Machine-learning estimates, not calculations

ML-estimated hybrid DFT (HSE06) gives C on Ti's site next to Mg on Ti's site in anatase TiO2 in I41/amd (remark: shallow levels aren't counted) a transition level above valence band (0/-2) of 1.43 eV.
surrogate hybrid DFT (HSE06) predicts that F on O's site next to Li on Si's site in α-quartz SiO2 in P3221 (remark: shallow levels aren't counted) has a transition level above valence band (+2/+1) of 0.42 eV.
ML-predicted hybrid DFT (HSE06) gives the (Ba_Zr + W_Hf) complex in HZO in Pc (ordered alloy) (remark: shallow levels aren't counted) a transition level above valence band (-3/-4) of 5.16 eV.
estimated hybrid DFT (HSE06) gives the (Na_Si + Siᵢ) complex in c-silicon (remark: shallow levels aren't counted) a transition level above valence band (+2/+1) of 0.09 eV.
ML-estimated hybrid DFT (HSE06) gives the (Ag_In + As_In) complex in zincblende indium phosphide (remark: shallow levels aren't counted) a transition level above valence band (+1/0) of 0.12 eV.
estimated hybrid DFT (HSE06) gives the (Ta_Ga + Ta_Ga) complex in monoclinic gallium oxide (remark: shallow levels aren't counted) a transition level above valence band (+3/+2) of 2.73 eV.
ML-estimated hybrid DFT (HSE06) predicts that the (Cᵢ + Clᵢ) complex in diamond (carbon) (remark: shallow levels aren't counted) has a transition level above valence band (+1/0) of 2.19 eV.
surrogate hybrid DFT (HSE06) predicts that Sc on Si's site next to interstitial Cr in β-Si3N4 in P63/m (remark: shallow levels aren't counted) has a transition level above valence band (0/-1) of 4.05 eV.
surrogate hybrid DFT (HSE06) gives the (As_N + Ca_Al) complex in w-aluminum nitride (remark: shallow levels aren't counted) a transition level above valence band (+4/+3) of 0.5 eV.
ML-estimated hybrid DFT (HSE06) gives the (Ag_Si + C_Si) complex in 3C-silicon carbide (remark: shallow levels aren't counted) a transition level above valence band (+1/0) of 0.21 eV.
surrogate hybrid DFT (HSE06) gives In on Zn's site next to Ti on Zn's site in wurtzite ZnO in P63mc (remark: shallow levels aren't counted) a transition level above valence band (+3/+2) of 1.86 eV.
estimated hybrid DFT (HSE06) gives Nb on Al's site next to interstitial H in rhombohedral LaAlO3 in R-3c (remark: shallow levels aren't counted) a transition level above valence band (0/-1) of 4.8 eV.
ML-hybrid DFT (HSE06) gives Fe on Mg's site next to La on Mg's site in MgO in Fm-3m (remark: shallow levels aren't counted) a transition level above valence band (+2/+1) of 2.94 eV.
surrogate hybrid DFT (HSE06) gives the (Fe_Hf + Mn_Hf) complex in monoclinic hafnium oxide (remark: shallow levels aren't counted) a transition level above valence band (0/-1) of 1.27 eV.
ML-predicted hybrid DFT (HSE06) predicts that the (C_O + Feᵢ) complex in hexagonal lanthanum oxide in P3̄m1 (remark: shallow levels aren't counted) has a transition level above valence band (0/-1) of 3.76 eV.
ML-hybrid DFT (HSE06) gives the (Ga_Si + Nᵢ) complex in zincblende SiGe in F4̄3m (ordered alloy) (remark: shallow levels aren't counted) a transition level above valence band (-1/-2) of 1.01 eV.